Crystal, Symmetry, Case, Method, Remark, Result
MoAs2(100) surface, "C2/m, No. 12", -, ML-RPBE, -, adsorption energy of OH by RPBE 0.36 eV
LaSi2 on top of AlN (000-1), -, -, ML-r²SCAN, -, interface energy 1.42 J/m²
β-Al0.25In0.25Ga1.5O3/β-Sc1.75Y0.25O3 interface grown on β-Al0.75Ga1.25O3(−201), -, -, an ML model of a dielectric-dependent hybrid + SOC, this method failed a lab check, electron barrier from the first layer into the second 1.42 eV
MgNb4Se8, "C2/m, No. 12", -, "ML-r2SCAN+rVV10, from the Fermi surface", -, mean plasma frequency 1.83 eV
Zr8Sc4Nb6Ge3, P6/mmm, (10-10) surface, ML-r²SCAN, -, surface energy 1.71 J/m2
Lu3ZrSiP15O46, "P2_1/c, No. 14", Nb replacing Zr, ML-HSE06, further charges may be stable, transition level above valence band (0/-1) 4.87 eV
I4_1/amd LuVO4 (100) on Cmc2_1 Rb2Se3 (110), -, -, ML-r2SCAN+rVV10 with HSE06 band edges, -, valence offset (film less substrate) -3.27 eV
amorphous SiO2/HfO2 gate stack with 75% Na–25% Sc oxide dipole layer, -, -, ML-r²SCAN, a learned potential made the glass; this method failed a lab check; the HfO2 is largely crystalline, threshold shift -1.308 V
TbMgBO4, Pnma, -, ML-HSE06, -, electronic permittivity 3.10
TiO2(110) surface, "Pnnm, No. 58", -, an ML model of the study of adsorption in HSE06 (starting from r2SCAN's structures), -, adsorption energy of O by HSE06 3.63 eV
Rb3UF7, "Cm, No. 8", -, ML-HSE06, -, predicted band gap 3.64 eV
TaBeSi(10-11) surface, "P6_3/mmc, No. 194", -, ML-r²SCAN, -, work function 4.36 eV
FeB4 on top of GaP (001), -, -, ML-r2SCAN with HSE06 band edges, this method failed a lab check, electron barrier 1.15 eV
ZrC (100)/1L-TiS3 contact, -, -, ML-r2SCAN+rVV10 with HSE06 band edges, this method failed a lab check, electron barrier 0.17 eV
Mg0.75Hg0.25Te/Al0.5625In0.4375As interface grown on CdTe(001), -, -, ML-HSE06 + SOC, this method failed a lab check, hole barrier from the first layer into the second -0.57 eV
TaFe3BiBSb, P21, -, ML-r2SCAN+rVV10, -, predicted band gap 0.00 eV
Ni3GaN(310) surface, "Pm-3m, No. 221", -, ML-r²SCAN, -, work function 4.76 eV
MgB2Pd6Pt6Rh4(310) surface, "Pm, No. 6", -, ML-r²SCAN, -, work function 5.06 eV
P42/mnm RuO2(100) on I-42d CaGeN2(110), -, -, ML-r2SCAN+rVV10 with HSE06 band edges, this method failed a lab check, electron barrier 2.97 eV
Mn3SnO8, "C2/c, No. 15", O vacancy defect, "an ML model of the study of a defect (r2SCAN, against HSE06's band edges)", further charges may be stable, "defect's formation energy in mid-gap, under the growth that favours it 1.05 eV"
GeSnS2, Pmc21, -, ML-QSGW, -, predicted band gap 1.78 eV
"Pm-3m KZnF3 (110)/I4/mmm BaO2 (001), fit 2", -, -, ML-r2SCAN+rVV10, this method failed a lab check, work of separation 0.41 J/m²
non-crystalline 45.9In2O3·49.6TiO2·4.5Li2O, -, -, ML-r2SCAN+rVV10, a learned potential made the glass, density 5.82 g/cm³
Sc4N3H, "F-43m, No. 216", -, ML-r²SCAN, -, shear modulus 111 GPa
Sr2Li14InN7, "Immm, No. 71", -, ML-r²SCAN, -, static permittivity 16.0
NaGeP, R3m, -, ML-r2SCAN+rVV10, -, mean electron mass 0.32 m_e
Y2CoAl4Ge2, "I4/mmm, No. 139", -, ML-r²SCAN, -, plasma frequency 3.03 eV
KCdSb(001) surface, "P4/nmm, No. 129", -, ML-r2SCAN+rVV10, -, work function 2.05 eV
TiU2N, "P4/nmm, No. 129", -, ML-PBEsol + SOC, -, phonon-limited resistivity at 300 K 49 μΩ cm
NbO(AsO4), "P4/n, No. 85", -, ML-r2SCAN+U, -, electronic permittivity 4.08
Pm-3m KZnF3 (100) on R-3m BaSiF6 (10-10), -, -, ML-r2SCAN+rVV10 with HSE06 band edges, -, valence offset (film less substrate) 1.88 eV
CuAlO(OH)2, "P4_2mc, No. 105", "neutral O vacancy defect, O-rich", ML-r²SCAN, -, defect formation energy 4.05 eV